Predictions of a model fitted to DFT for possibly hypothetical materials:

Within ML-r2SCAN+rVV10, bilayer InGaS3 (remark: this method failed a lab check) is found to have a reversible work of separation per unit interface area of 0.26 J/m2.
Within ML-r2SCAN+rVV10, bilayer CuC6N6H4O2 (remark: this method failed a lab check) is found to have a reversible work of separation per unit interface area of 0.26 J/m2.
bilayer NiI2 was studied in ML-r2SCAN+rVV10 (remark: this method failed a lab check), where its reversible work of separation per unit interface area equals 0.23 J/m2.
Within ML-r2SCAN+rVV10, bilayer SnTiSe (remark: this method failed a lab check) is found to have a reversible work of separation per unit interface area of 0.44 J/m2.